{"formula": "monoclinic CaYAgS3", "sg": "C2/m, No. 12", "case": "substitutional Br impurity at the S site", "xc": "ML-HSE06", "remark": "further charges may be stable", "transition level above valence band (0/-1) [eV]": 1.87}
{"formula": "AlAs0.25P0.3125Sb0.4375/In0.3125Al0.6875As on InP(001)", "xc": "ML-HSE06 with spin–orbit coupling", "remark": "this method failed a lab check", "hole barrier from the first layer into the second [eV]": 0.20}
{"formula": "cubic Cr", "sg": "Im-3m, No. 229", "case": "O at infinite dilution", "xc": "ML-r²SCAN", "heat of solution from its element [eV]": -0.48}
{"formula": "monoclinic Sc3Fe3OF11", "sg": "C2, No. 5", "xc": "ML-r2SCAN+U and HSE06", "electronic permittivity": 2.55}
{"formula": "monoclinic Sr2PbWO6", "sg": "C2/m, No. 12", "xc": "ML-HSEsol", "estimated band gap [eV]": 2.96}
{"formula": "BaSb2O6(10-11) with a cubic La(100) overlayer", "xc": "ML-r2SCAN+rVV10 with HSE06 band edges", "remark": "this method failed a lab check", "electron barrier [eV]": 0.18}
{"formula": "AgSe6Br2", "sg": "P-1", "xc": "ML-HSE06", "estimated band gap [eV]": 0.53}
{"formula": "monoclinic Ca2ScTcO6(110) slab", "sg": "P21/c, No. 14", "xc": "ML-r²SCAN", "surface energy [J/m2]": 1.28}